Surrogate-model predictions

Calculations on LiBr(100) covered by TaN(11-20) (P-62m) with ML-estimated r2SCAN+rVV10 (remark: this method failed a lab check: work of separation) yield a separation work of 0.28 J m⁻². Calculations on In(101) covered by Ir2Si(100) with ML-estimated r2SCAN+rVV10 yield a separation work of 3.35 J m⁻².